Approximate values from a learned model for possibly hypothetical materials:

Compound; Method; Remark; Ideal work of separation (W_sep) [J m-2]
lead (111) bonded to vanadium nitride (110); ML-r2SCAN+rVV10; this method failed a lab check; 1.5
CuAu (101) bonded to Ti-terminated pentatitanium trisilicide (0001); ML-r2SCAN+rVV10; this method failed a lab check; 3.2
gold (001) bonded to lanthanum oxide (0001); ML-r2SCAN+rVV10; this method failed a lab check; 0.8
gold (001) bonded to C54-structured titanium disilicide (010); ML-r2SCAN+rVV10; this method failed a lab check; 2.8
lead (001) bonded to Mo-terminated molybdenum diboride (0001); ML-r2SCAN+rVV10; this method failed a lab check; 2.5
Os(0001) on SrO-ended SrTiO3(001) (cubic perovskite structure); ML-r2SCAN+rVV10; this method failed a lab check; 0.8
osmium (0001) bonded to pentatungsten trisilicide (101); ML-r2SCAN+rVV10; this method failed a lab check; 5.0
Cu3Au(111) on PbWO4(001) (scheelite structure); ML-r2SCAN+rVV10; this method failed a lab check; 0.6
tantalum (110) bonded to magnesium aluminate (001); ML-r2SCAN+rVV10; this method failed a lab check; 1.0
palladium (001) bonded to cobalt monosilicide (110); ML-r2SCAN+rVV10; this method failed a lab check; 4.0
AgMg (110) bonded to lithium chloride (110); ML-r2SCAN+rVV10; this method failed a lab check; 0.4
Ru(0001) on Al-ended Ta2AlC(0001) (211 MAX structure); ML-r2SCAN+rVV10; this method failed a lab check; 4.9
palladium (001) bonded to Mo-terminated trimolybdenum silicide (001); ML-r2SCAN+rVV10; this method failed a lab check; 4.5
Co(0001) on CdF2(111) (fluorite structure); ML-r2SCAN+rVV10; this method failed a lab check; 0.9
CuAu (101) bonded to barium fluoride (111); ML-r2SCAN+rVV10; this method failed a lab check; 0.5
Ba(110) on Sr-ended SrMoO3(001) (cubic perovskite structure); ML-r2SCAN+rVV10; this method failed a lab check; 0.9